{"compound": "monoclinic AgHfO(PO4)", "space_group": "C2/c", "method": "ML-HSE06", "estimated band-gap energy [eV]": 4.5}